However they are worded, all statements below give machine-learned estimates of the named method's results, not calculations or measurements. Some random noise has been added.

For the relaxed separation work (lower of the values for leaving the impurity on the film or on the substrate) of an overlayer of Pt(001) on Y2Si2O7(110) with 3.8 Ti atoms per square nanometre at the buried interface (remark: not checked against measurements), estimated r2SCAN meta-GGA yields 1.7 J m⁻².
Estimated segregation energy for one Na atom in an interstitial position placed at the Nb3Sn-on-Si(001) interface (remark: an idealized interface) (estimated r2SCAN meta-GGA): -1.90 eV.
Using estimated r2SCAN meta-GGA, we find that the segregation energy per dopant atom for one Hf atom in an interstitial position at the interface that Si(001) forms with AuSn (relaxed from COD 1510301) (remark: an idealized interface) is -2.3 eV.
Estimated relaxed separation energy per unit area for MoO2(010) covered first with O at a coverage of 1.29 ML and then with Sb(0001) (remark: this method has passed no lab check, and failed one on pairs that react) (estimated r²SCAN+rVV10): about 0.7 J m⁻².
The value we adopt for the estimated r2SCAN meta-GGA segregation energy of the N_i defect in the interfacial region of IrGa/Si(110) (remark: an idealized interface) is -2.1 eV.
Estimated segregation energy per atom (most stable interface position minus a position inside the semiconductor) for an interstitial F atom located at the Ge(110)/Ni3Si boundary (remark: an idealized interface) (estimated r2SCAN meta-GGA): about -0.81 eV.
With estimated r2SCAN meta-GGA, the bulk-to-interface segregation energy for the Mo/SiGe(001) interface with an interstitial Nb atom (remark: an idealized interface) is about -2.55 eV.
Note that the estimated r2SCAN meta-GGA bulk-to-interface transfer energy (dopant energy at the best interface site minus that in the semiconductor) for a single Ge atom replacing Si at the junction of amorphous Zr0.9Y0.1O1.95 and Si(001) (remark: an idealized interface; a learned potential made the glass) is about 0.0 eV.
[estimated HSE06 hybrid DFT] The complex binding energy for neutral pair from neutral constituents (> 0 is attractive) for the Fe$_\text{Ge}$-O$_\text{Si}$ associate in zinc-blende Si$_{0.5}$Ge$_{0.5}$ (ordered alloy) is about 2.2 eV.
For the minimum segregation energy (interface minus semiconductor interior, at the most favourable site) for the Mo interstitial at the interface between SrGe and Si(110) (remark: an idealized interface), the estimated r2SCAN meta-GGA value is -1.6 eV.
